Surrogate-model predictions

D03 Fe₃Al(100) with a cubic ZrMo₂(100) overlayer by ML-predicted r²SCAN+rVV10 → work of separation per unit area 4.5 J m-2
stannite Ag₂ZnSnS₄(001) with a hexagonal Zr(0001) overlayer by ML-predicted r²SCAN+rVV10 (remark: this method failed a lab check: work of separation) → work of separation per unit area 3.2 J m-2
tetragonal BaS₃(001) with a monoclinic TiS₃(001) overlayer by ML-predicted r²SCAN+rVV10 → work of separation per unit area 0.2 J m-2
rhombohedral BiI₃(011̄2) with a β-Mo₂N(100) overlayer by ML-predicted r²SCAN+rVV10 (remark: this method failed a lab check: work of separation) → work of separation per unit area 1.3 J m-2